Estimates from a network trained on simulations for real and hypothetical materials (not first-principles results)

Calculations on rhombohedral ClZnI$_{6}$ in R$\bar{3}$ with ML-r²SCAN yield a formation energy of -0.27 eV per atom.
Calculations on non-crystalline Si$_{0.83}$Y$_{0.17}$O$_{1.17}$N$_{0.5}$ with ML-HSE (remark: a learned potential made the glass) yield a predicted gap with tail states of 4.62 eV.
Calculations on the (0001) surface of Na2Se3 in R-3m with ML-r²SCAN yield an adsorption energy of F by r2SCAN of 0.62 eV.
With ML-PBEsol + spin-orbit coupling, we obtain for rhombohedral La$_{2}$AlSi (lanthanum aluminum silicide) in R32 a phonon-limited resistivity at 300 K of 124 μΩ cm.
Calculations on a Ge$_{\mathrm{Mg}}$ center in tetragonal Mg$_{3}$BeTe$_{4}$ (magnesium beryllium telluride) in I$\bar{4}$2m with an ML model of the study of a defect (r²SCAN, against HSE06's band edges, with one trapped carrier's self-interaction removed) (remark: further charges may be stable) yield a defect's formation energy in mid-gap, under the growth that favours it of 1.24 eV.
With ML-r²SCAN on a learned potential's paths, we obtain for Si vacancy hopping in trigonal Ti$_{8}$Si (titanium silicide) in P$\bar{3}$m1 (path: the easiest) a migration barrier of 1.85 eV.
With ML-r²SCAN with HSE06's shift, we obtain for non-crystalline SiO$_{2}$–SrO–Y$_{2}$O$_{3}$ (66 mol% SiO$_{2}$, 29.3 mol% SrO, 4.7 mol% Y$_{2}$O$_{3}$) (remark: a learned potential made the glass; this method failed a lab check) a predicted Tauc gap of 6.37 eV.
With ML-r²SCAN+rVV10, we obtain for HgBe3O4 in I-4m2 a predicted band gap of 1.47 eV.